These calculated values have been blurred a little, so none is exact

Q: What does approximate HSE06 give for a nearest-neighbor pair of a missing O atom and Sc in place of one Hf atom in monoclinic HfO2?
A: The energy released by the reaction Sc_Hf(-1) + v_O(-1) → Sc_Hf–v_O(-2) is -0.78 eV.

Task: estimate the approximate hybrid DFT (HSE06) result for a defect pair of arsenic substituting for silicon and vanadium substituting for silicon in 4H-silicon carbide.
Answer: E_c − ε(2+/+) 2.87 eV

Task: estimate the approximate HSE06 result for a complex of As at a Ge site and Si in place of one Ge atom in rutile GeO2.
Answer: fixed-charge binding energy for As_Ge(-1) + Si_Ge(0) → As_Ge–Si_Ge(-1) 0.41 eV